Within ML-HSE06 hybrid DFT, glassy Si$_{0.45}$Al$_{0.3}$Y$_{0.25}$O$_{1.72}$ (remark: a learned potential made the glass) is found to have a predicted E$_g$ including tail states of 5.70 eV.
glassy As$_{0.52}$Te$_{0.2}$S$_{0.15}$Ge$_{0.13}$ was studied in ML-r²SCAN+D3 (remark: a learned potential made the glass), where its predicted electronic gap not counting tail states equals 1.25 eV.
Within ML-r²SCAN+D3, amorphous Ge27Ga10Si7Se56 (remark: a learned potential made the glass) is found to have a predicted electronic gap not counting tail states of 1.76 eV.
Within ML-HSE06 hybrid DFT, amorphous Si87Mg13 oxynitride with 32% N (remark: a learned potential made the glass) is found to have a predicted E$_g$ including tail states of 4.57 eV.
Within ML-HSE06 hybrid DFT, glassy As$_{0.75}$Sb$_{0.15}$Ge$_{0.1}$ (remark: a learned potential made the glass) is found to have a predicted electronic gap not counting tail states of 1.54 eV.
Within ML-HSE06 hybrid DFT, amorphous Ge21As25S54 (remark: a learned potential made the glass) is found to have a predicted electronic gap not counting tail states of 2.59 eV.
Within ML-r2SCAN meta-GGA, amorphous S93Sc7 oxide (remark: a learned potential made the glass) is found to have a predicted E$_g$ including tail states of 3.99 eV.
Within ML-r²SCAN+D3, glassy Te$_{0.55}$Sb$_{0.25}$Se$_{0.2}$ (remark: a learned potential made the glass) is found to have a predicted electronic gap not counting tail states of 0.92 eV.